Estimates, from a fitted model

Columns: ML-estimated formation energy [eV/atom]; ML-estimated shear modulus [GPa]; ML-estimated Debye temperature θ_D [K]; ML-estimated highest phonon frequency [cm⁻¹]; ML-estimated melting point [kelvin]
Cr7Sb3 (No. 62) = -0.05 47.2 314 278 1385
ZnN2O6 = -0.63 11.4 280 1575 555
GePbI6 = -0.42 6.6 107 197 553
La4Zr3B4PbO19 = -3.31 56 430 1241 1911
K4GdCdAs3 = -0.73 12.7 193 214 1138
Na8PtO6 = -1.47 32.0 406 553 1179
Zn3Bi2Sb3 = -0.09 23.3 201 184 689
Tb2Se2S = -2.24 33.5 248 267 1827
Si0.87Mn0.045Ti0.005Sb0.08Te = -0.17 16.6 199 440 880
chromium(III) hydride (CrH3) = 0.09 62 653 1784 768
Al7Cu3 = -0.16 47.9 452 347 999
Na3HoAsP = -0.88 28.8 306 255 1318
FeH8SeO8 = -1.09 15.4 373 2821 525
Ba2Si4GeO12 = -3.10 52 495 1114 1633
Nb3O7Br = -2.65 43.0 368 913 1610
Co2RhF = -0.72 59 368 319 1407
Co5Cd3 = 0.12 42.8 288 250 1152
tin ditelluride (SnTe2) = -0.21 14.3 153 173 842
Gd0.98La0.02CoO2.968 = -2.60 95 472 669 2032
Co1.6Rh1.4O4 = -1.17 60 414 611 1704
TaBe13 = -0.14 147 875 871 1976
Cs3AuCl2 (P21/c) = -1.62 6.7 126 121 790
SrRu2 (Imma) = 0.11 35.7 217 262 1522
K5Al3F14 = -3.60 18.5 352 651 998
Li3ReO5 (No. 144) = -2.08 45.0 436 900 1104
NaCeP2O7 = -2.99 38.7 449 1182 1427
Mn3Sb2 = -0.16 24.6 226 210 1185
Tb2SiS5 (No. 55) = -1.79 35.5 306 541 1601
Na6PS5Br = -1.25 12.3 268 532 1028
Cs2KAlCl6 (Fm-3m) = -2.23 8.8 180 390 873
NdHf2Cr4Fe2 = -0.08 51 300 315 1477
DyO2 = -3.36 74 419 783 2452